Surrogate-model predictions

| formula | theory | remark | result |
|---|---|---|---|
| R-3c Zr3O(10-11) on Pm-3m NdHg(110) | ML-predicted r2SCAN+rVV10 | - | separation work 2.38 J m-2 |
| Li(100) [Im-3m] on FePt(101) [P4/mmm] | ML-predicted r2SCAN+rVV10 | - | separation work 2.62 J m-2 |
| Pnma AlO2H(100) on Fm-3m NaBr(110) | ML-predicted r2SCAN+rVV10 | - | separation work 0.36 J m-2 |
| Al(001) on LiGaO2(010) (β-NaFeO2 structure) | ML-predicted r2SCAN+rVV10 | this method failed a lab check: a work of adhesion's change between two substrates | ideal work of separation (W_sep) 1.74 J m-2 |
| Fm-3m Rh2P(110) on P63/mmc Re(10-11) | ML-predicted r2SCAN+rVV10 | - | separation work 4.64 J m-2 |
| CaSnF6(01-12) [R-3] on InF3(01-12) [R-3c] | ML-predicted r2SCAN+rVV10 | - | separation work 1.4 J m-2 |
| Li(110) on CaWO4(112) (scheelite structure) | ML-predicted r2SCAN+rVV10 | this method failed a lab check: a work of adhesion's change between two substrates | ideal work of separation (W_sep) 1.14 J m-2 |
| HfSe3(001) [P21/m] on InNbO4(110) [P2/c] | ML-predicted r2SCAN+rVV10 | - | separation work 0.43 J m-2 |